Si$_{13}$As$_{9}$ (R-3) | ML-HSE06 | electronic permittivity: 9.0
Cs$_{3}$SeS$_{2}$ (Pbam) | ML-r2SCAN | electronic permittivity by r2SCAN: 3.51
Fr$_{2}$MgZnSe$_{3}$S (R3m) | ML-r²SCAN and r²SCAN+rVV10 | electronic permittivity: 4.55
Cu$_{3}$VTe$_{2}$S$_{2}$ (Cmm2) | ML-r²SCAN and r²SCAN+rVV10 | electronic permittivity: 8.8
TiMoCo$_{2}$Ge$_{2}$ (P-4m2) | ML-r2SCAN | electronic permittivity by r2SCAN: 23.9
Ba$_{4}$Sr$_{2}$Ta$_{2}$O$_{11}$ (P1) | ML-r2SCAN | electronic permittivity: 3.87
Li$_{2}$Ge$_{3}$N$_{2}$O$_{4}$ (P1) | ML-r2SCAN | electronic permittivity: 3.34
Fe$_{2}$CuPdO$_{6}$ (C2/m) | ML-HSE06, on the structure from r²SCANh | electronic permittivity in HSE06: 6.63
Ge6SiO8 (C2/m) | ML-r2SCAN | electronic permittivity by r2SCAN: 4.46
Ca12ZnCo2Se10O5 (P-3m1) | ML-r2SCAN | electronic permittivity by r2SCAN: 5.44
Sr7Ca2NiAs4O20 (P4/m) | ML-HSE06 | electronic permittivity: 3.60
Cd$_{2}$CuO$_{2}$(SeO$_{3}$) (I4/m) | ML-r²SCAN and HSE06 | electronic permittivity: 3.87
Na$_{4}$CdTeO$_{6}$ (C2) | ML-r2SCAN | electronic permittivity: 3.15
Ti$_{2}$Cu$_{2}$NiGeO$_{9}$ (P2$_{1}$/m) | ML-HSE06 | electronic permittivity: 4.77
Y$_{6}$SeO$_{6}$F$_{5}$ (Aem2) | ML-r2SCAN | electronic permittivity: 3.94
BaLiAlAg$_{2}$SnTe$_{6}$ (I-4) | ML-r²SCAN and r²SCAN+rVV10 | electronic permittivity: 8.4